Neural-network predictions for known or invented materials

ScIr3B [Pm-3m] / ML-DFT-r2SCAN / density 15.0 g/cm³
Sr₃CaY₈Tc₄P₁₆ [P3m1] / ML-DFT-r2SCAN / density 4.56 g/cm³
MgTl₃ [Pm3̄m] / ML-DFT-r2SCAN / density 9.7 g/cm³
Ac₂C₂Bi [P6₃/mmc] / ML-r2SCAN+rVV10 / density 8.91 g/cm³
Ti₃MoSe₂S₆ [Imm2] / ML-rev-vdW-DF2 / density 4.19 g/cm³
PdRuMoO6 [P2/m] / ML-DFT-r2SCAN / density 6.46 g/cm³
RbHf(AsO₄)₂ [C2/m] / ML-DFT-r2SCAN / density 4.22 g/cm³
Zn2AlTaN4 [Pmn21] / ML-DFT-r2SCAN / density 6.89 g/cm³